Neural-network predictions for real and hypothetical materials:

[ML-r²SCAN] Cu27Sn8Ru3 [P-6m2]: formation energy = 0.05 eV per atom
[ML-r2SCAN with HSE06's shift] amorphous zirconium hafnium yttrium oxide (Hf/(Zr+Hf+Y) = 0.24, Y/(Zr+Hf+Y) = 0.2) (remark: a learned potential made the glass; this method failed a lab check): predicted Tauc gap = 5.20 eV
[ML-r²SCAN] NbZnIn2 [P4/mmm], (211) surface: surface energy = 0.90 J/m²
[ML-r²SCAN] Pd2GeSb [P21/c]: shear modulus = 35.3 GPa
[ML-r²SCAN] MgZn2In2 [Fmmm]: predicted band gap = 0.00 eV
[ML-r²SCAN] HfTiRu4Ga2(01-18) surface [R-3m]: work function = 4.46 eV
[ML-r²SCAN] B11C12N9 [P-6m2]: formation energy = -0.77 eV per atom
[ML-r2SCAN+U] CoAs2O6(001) surface [P4_2/mnm], from the bulk band edges: ionization energy = 6.54 eV
[ML-r2SCAN+rVV10] I4/mmm Na3PaF8(001) on C2/c SrAl4O7(001) (remark: this method failed a lab check): work of separation = 0.95 J/m²
[ML-r²SCAN] Mn2RuPt6 [P-1]: formation energy = -0.32 eV per atom
[ML-r2SCAN+rVV10 with HSE06 band edges] YSi2 (10-11) (P6/mmm) deposited on MgB4 (100) (Pnma) (remark: this method failed a lab check): electron barrier = 1.06 eV
[ML-r²SCAN] Ba2LuGaSe5 [Cmc2_1], T = 300 K: isotopically pure lattice thermal conductivity = 1.78 W/(m K)
[ML-GGA-PBEsol] Pd3RhSb(010) surface [P2_1/m]: work function = 4.91 eV
[ML-r2SCAN+U on a learned potential's paths] FeOF (iron oxyfluoride) [P-6m2], F diffusing interstitially, ion charge: -1, path: the easiest: migration barrier = 0.48 eV
[ML-r²SCAN] Ca2LaNpN4 [P2/m]: electron effective mass = 1.25 electron masses
[ML-r²SCAN] C4H7LiO2 [P2_1/c]: hole mass = 11.4 m_e
[ML-HSE06] MnZnSi2P4 [I-4], Co atom occupying a Zn lattice site (Co_{Zn}) (remark: further charges may be stable): transition level above valence band (0/-1) = 1.49 eV
[ML-r²SCAN] amorphous SiLaYON (23.2 at.% Si, 12.9 at.% La, 1.9 at.% Y, 49 at.% O and 13 at.% N) (remark: a learned potential made the glass): predicted gap with tail states = 3.52 eV
[ML-r2SCAN+rVV10 with HSE06 band edges] Co (10-10) (P6_3/mmc) deposited on AlGa3N4 (010) (Cm) [wurtzite (11-20)] (remark: this method failed a lab check): electron barrier = 1.58 eV
[ML-HSE06] ScCoNiMg [F-43m]: predicted band gap = 0.00 eV
[ML-r²SCAN] CoFe2Te4 [Fd-3m]: bulk modulus = 50.6 GPa
[ML-r2SCAN with HSE06 band edges] SrMg3TiN4 [I41/a], Al on Mg's site (remark: further charges may be stable): transition level above valence band (0/-1) = 3.42 eV
[ML-r²SCAN] Ru9Zn7Sb8 [Fm-3m], paired Ru-on-Zn and Zn-on-Ru antisites, charge: 0: energy to exchange two nearby atoms = 1.09 eV
[ML-r2SCAN+rVV10 with HSE06 band edges] TaN (100) (Fm-3m) deposited on Cu2O (111) (Pn-3m) (remark: this method failed a lab check): electron barrier = 0.71 eV